Estimated by a model fitted to DFT

1. ZnSe(110) with a NbIr(110) overlayer: surrogate r2SCAN+rVV10 (remark: this method failed a lab check: work of separation) work per unit area to separate the interface into two free surfaces 2 J/m^2
2. K₃OI(100) with a Cu(100) overlayer: surrogate r2SCAN+rVV10 (remark: this method failed a lab check: work of separation) work per unit area to separate the interface into two free surfaces 1.1 J/m^2
3. R3m MoS2(0001) on P-3m1 SnS2(0001): surrogate r2SCAN+rVV10 work per unit area to separate the interface into two free surfaces 0.3 J/m^2
4. RhF₃(101̄4) with a Sc₄C₃(100) overlayer: surrogate r2SCAN+rVV10 work per unit area to separate the interface into two free surfaces 5.1 J/m^2
5. LaGaO₃(001) with a Co₂FeSi(110) overlayer: surrogate r2SCAN+rVV10 (remark: this method failed a lab check: work of separation) work per unit area to separate the interface into two free surfaces 1.8 J/m^2
6. Cd(0001)/SiO₂(0001) (quartz type): surrogate r2SCAN+rVV10 (remark: this method failed a lab check: a work of adhesion's change between two substrates) reversible work per unit area to separate the interface into two free surfaces 0.2 J/m^2
7. PdCoO₂(011̄2) with a HfTe₂(0001) overlayer: surrogate r2SCAN+rVV10 work per unit area to separate the interface into two free surfaces 0.5 J/m^2
8. Al(111)/YB-terminated aluminium diboride-type YB₂(112̄1): surrogate r2SCAN+rVV10 (remark: this method has passed no lab check, and failed one on pairs that react) reversible work per unit area to separate the interface into two free surfaces 2.3 J/m^2
9. zinc-blende BN(100) with a Cs(110) overlayer: surrogate r2SCAN+rVV10 (remark: this method failed a lab check: work of separation) work per unit area to separate the interface into two free surfaces 1.8 J/m^2
10. PbCl₂(001) with a Mo₂C(010) overlayer: surrogate r2SCAN+rVV10 (remark: this method failed a lab check: work of separation) work per unit area to separate the interface into two free surfaces 1.3 J/m^2
11. Fd-3m Si(111) on R-3m NaTmS2(0001): surrogate r2SCAN+rVV10 work per unit area to separate the interface into two free surfaces 0.9 J/m^2
12. Pa-3 CuS2(100) on Fm-3m PrN(100): surrogate r2SCAN+rVV10 (remark: this method failed a lab check: work of separation) work per unit area to separate the interface into two free surfaces 1.3 J/m^2